Surrogate-model predictions

film of body-centered cubic Nb(111) on InSe(0001) (P63/mmc)
functional: ML-predicted r2SCAN+rVV10
remark: this method failed a lab check: work of separation
W_sep: 2.6 J m-2

film of body-centered cubic Li(100) on hexagonal CaAgAs(10-10)
functional: ML-predicted r2SCAN+rVV10
remark: this method failed a lab check: work of separation
W_sep: 1.7 J m-2

Fd-3m HfW2(100) on Pm-3m MgPd(111)
functional: ML-predicted r2SCAN+rVV10
W_sep: 4 J m-2

film of tetragonal ZrH2(101) on trigonal Se(10-10)
functional: ML-predicted r2SCAN+rVV10
remark: this method failed a lab check: work of separation
W_sep: 1.6 J m-2